Task: estimate the ML-TASK result for triclinic Al3Te5 (aluminum telluride) (space group #1).
Answer: estimated bandgap 1.77 eV